Estimates, from a fitted model

Each compound, then its ML-estimated elastic constant C13 [GPa]
Sr4Ce3O10 | 66